{"formula": "Mn2SO4", "sg": "Cm", "xc": "ML-r²SCAN+U", "remark": "without LO-TO splitting", "top zone-centre optical mode [cm^-1]": 947}
{"formula": "Rb2NaO3", "sg": "P-6", "xc": "ML-DFT (r2SCAN)", "remark": "without LO-TO splitting", "top zone-centre optical mode [cm^-1]": 883}
{"formula": "Sr3Te16O23", "sg": "Cmmm", "xc": "ML-DFT (r2SCAN)", "remark": "without LO-TO splitting", "top zone-centre optical mode [cm^-1]": 759}
{"formula": "SrZnS2", "sg": "R-3m", "xc": "ML-r²SCAN+rVV10", "remark": "without LO-TO splitting", "top zone-centre optical mode [cm^-1]": 373}
{"formula": "HfMg", "sg": "Pm-3m", "xc": "ML-DFT (r2SCAN)", "remark": "without LO-TO splitting", "top zone-centre optical mode [cm^-1]": 226}
{"formula": "AgAl2CoN2", "sg": "P42/mnm", "xc": "ML-DFT (r2SCAN)", "remark": "without LO-TO splitting", "top zone-centre optical mode [cm^-1]": 840}
{"formula": "SrCa2FeMo2O12", "sg": "P-1", "xc": "ML-r²SCANh", "remark": "without LO-TO splitting", "top zone-centre optical mode [cm^-1]": 956}
{"formula": "K6RbCaNbHg4Se6", "sg": "P-1", "xc": "ML-r²SCAN+rVV10", "remark": "without LO-TO splitting", "top zone-centre optical mode [cm^-1]": 260}